ML-hybrid DFT (HSE06) predicts that V_{F} in ZrSrF₆ (#67) (remark: further charges may be stable) has a transition level above valence band (+1/0) of 7.77 eV.
ML-r²SCAN with HSE06 band edges predicts that N_{S} in IrS₂ (#62) (remark: further charges may be stable) has a transition level above valence band (+1/0) of 0.19 eV.
ML-DD-RSH-CAM gives V_{N} in C₂₆H₄₂N₄ (#2) (remark: further charges may be stable) a transition level above valence band (+1/0) of 1.59 eV.
ML-r²SCAN with HSE06 band edges predicts that Sc_{Sr} in Zr₃Sr₂O₈ (#12) (remark: further charges may be stable) has a transition level above valence band (+1/0) of 4.94 eV.
ML-hybrid DFT (HSE06) gives S on N's site in B3AlN4 (P-43m) (remark: further charges may be stable) a transition level above valence band (+1/0) of 5.06 eV.
ML-hybrid DFT (HSE06) gives P_{Al} in AlCdKP₂ (#10) (remark: further charges may be stable) a transition level above valence band (+1/0) of 0.81 eV.
ML-DD-RSH-CAM gives V_{O} in WMgBa₂O₆ (#14) (remark: further charges may be stable) a transition level above valence band (+1/0) of 4.80 eV.
ML-hybrid DFT (HSE06) gives B_{Si} in In₄SiO₈ (#12) (remark: further charges may be stable) a transition level above valence band (+1/0) of 0.87 eV.